# Output of a DFT surrogate (not simulated directly)

[ML-r²SCAN+rVV10 and r²SCAN] Be5Te4S [R3m]: largest longitudinal piezoelectric stress constant = 0.32 C m⁻²
[ML-r²SCAN] SrGa4As4Se [R3m]: largest longitudinal piezoelectric stress constant = 0.26 C m⁻²
[ML-r²SCAN+rVV10 and r²SCAN] In3AsS3 [R3m]: largest longitudinal piezoelectric stress constant = 0.35 C m⁻²
[ML-r²SCAN] SrBaGa4O8 [#44]: largest longitudinal piezoelectric stress constant = 1.18 C m⁻²
[ML-r²SCAN] Nb2Fe2AlSb [#122]: largest longitudinal piezoelectric stress constant = 1.46 C m⁻²
[ML-r²SCAN] Ac4Ti3O12 [#9]: largest longitudinal piezoelectric stress constant = 4.66 C m⁻²
[ML-r²SCAN+rVV10 and r²SCAN] SrSc2Se4 [Amm2]: largest longitudinal piezoelectric stress constant = 0.33 C m⁻²
[ML-r²SCAN] Mg2SnGeP4 [#82]: largest longitudinal piezoelectric stress constant = 0.13 C m⁻²
[ML-r²SCAN] C24H22ClNO3 [#1]: largest longitudinal piezoelectric stress constant = 0.10 C m⁻²
[ML-r²SCAN] BaGeB2S6 [#1]: largest longitudinal piezoelectric stress constant = 0.61 C m⁻²
[ML-r²SCAN] AsO2F [#9]: largest longitudinal piezoelectric stress constant = 0.63 C m⁻²
[ML-r²SCAN] Bi3O2SeSCl [#107]: largest longitudinal piezoelectric stress constant = 1.21 C m⁻²
[ML-r²SCAN+U and HSE06] BeW4O12 [P1]: largest longitudinal piezoelectric stress constant = 2.95 C m⁻²
[ML-r²SCAN+rVV10 and r²SCAN] InGeSbSe [#156]: largest longitudinal piezoelectric stress constant = 0.26 C m⁻²
[ML-r²SCAN] Nb2Co2InAl [#122]: largest longitudinal piezoelectric stress constant = 1.18 C m⁻²
[ML-r²SCAN+rVV10 and r²SCAN] BaLa2Se4 [#216]: largest longitudinal piezoelectric stress constant = 0.25 C m⁻²
[ML-r²SCAN+rVV10 and r²SCAN] AgC6N2H4SBr [#46]: largest longitudinal piezoelectric stress constant = 0.18 C m⁻²
[ML-r²SCAN+U and HSE06] FeW4S12 [#1]: largest longitudinal piezoelectric stress constant = 0.23 C m⁻²
[ML-r²SCAN] Ga8SbAs7 [F-43m]: largest longitudinal piezoelectric stress constant = 0.31 C m⁻²
[ML-r²SCAN] Ti3Ni4Sb4 [#121]: largest longitudinal piezoelectric stress constant = 0.45 C m⁻²
[ML-r²SCAN+U and HSE06] SrNiMnF6 [P312]: largest longitudinal piezoelectric stress constant = 0.08 C m⁻²
[ML-r²SCAN+U and HSE06] LaCr3(ScO3)4 [#155]: largest longitudinal piezoelectric stress constant = 0.39 C m⁻²
[ML-r²SCAN] MgAl2SnP4 [#82]: largest longitudinal piezoelectric stress constant = 0.07 C m⁻²